Surrogate-model predictions

When an Al atom occupying a Hf site next to a Cu_i interstitial in baddeleyite-type HfO2 is calculated with estimated HSE06, the complex binding energy for total charge +1 is 1.53 eV.
When a Ga interstitial paired with a Ga atom at an interstitial site in monoclinic Ga2O3 is calculated with surrogate HSE06, the pair binding energy at total charge +2 is 0.38 eV.
We ran estimated HSE06 on Sc in place of one Al atom beside a Mo_Al substitution in wurtzite AlN and found that its binding energy associated with Mo_Al(0) + Sc_Al(0) → Mo_Al–Sc_Al(0) is 0.18 eV.
We ran ML-predicted HSE06 on a nearest-neighbor pair of a Be atom at an interstitial site and Mn replacing a Zn atom in zinc-blende ZnS and found that its binding energy (attraction positive) for Mn_Zn(0) + Be_i(+2) → Mn_Zn–Be_i(+2) is 0.3 eV.
We ran surrogate HSE06 on interstitial carbon beside molybdenum substituting for aluminum in rhombohedral perovskite LaAlO3 and found that its pair binding energy at total charge +2 is 0.62 eV.
When interstitially diffusing Sn, q = -1 in Si (Fd-3m) (diamond-cubic) is calculated with ML-r2SCAN, the migration barrier is 0.74 eV.
We ran surrogate HSE06 on Te substituting for C paired with interstitial Mn in 4H-SiC (remark: shallow levels aren't counted) and found that its ε(+1/0) referenced to the valence band edge is 2.67 eV.
When I at a site normally held by O and an empty O lattice site side by side in quartz (SiO2) (P3221) is calculated with ML-predicted HSE06 (remark: shallow levels aren't counted), the 0/-1 level below the conduction band minimum is 0.6 eV.
When a complex of Ga in place of one Si atom and a N atom occupying an O site in zircon, ZrSiO4 is calculated with estimated HSE06, the E_B (neutral) is 1.62 eV.
We ran ML-estimated HSE06 on a nearest-neighbor pair of interstitial Cr and Ga substituting for Ge in Ge-I (remark: shallow levels aren't counted) and found that its transition level for +1/0 relative to the VBM is 0.41 eV.
When Te substituting for O paired with Zn substituting for Mg in B1 MgO is calculated with ML-estimated HSE06, the binding energy for Te_O(+2) + Zn_Mg(0) → Te_O–Zn_Mg(+2) is 0.98 eV.
We ran estimated HSE06 on an extra Hf atom between lattice sites and Fe substituting for Hf side by side in hafnon (HfSiO4) and found that its pair binding energy for a Fermi level at the valence band's top is 0.38 eV.
We ran estimated r2SCAN on Fe interstitial, q = 0 in θ-Al2O3 and found that its rate-limiting migration barrier is 0.2 eV.
We ran estimated HSE06 on the 1NN complex of C occupying one Ti site with Ag at a site normally held by Sr in antiferrodistortive SrTiO3 and found that its energy gain upon Ag_Sr(+1) + C_Ti(+1) → Ag_Sr–C_Ti(+2) is 0.47 eV.
We ran ML-HSE06 on the Re_Zr-Be_i pair in monoclinic ZrO2 (remark: shallow levels aren't counted) and found that its transition level above valence band (-1/-2) is 4.84 eV.
We ran ML-predicted HSE06 on C on O's site next to Zn on Hf's site in Hf0.5Zr0.5O2 in hafnia's polar orthorhombic form, with Hf and Zr in alternate (001) planes (remark: shallow levels aren't counted) and found that its transition level above valence band (+4/+2) is 2.66 eV.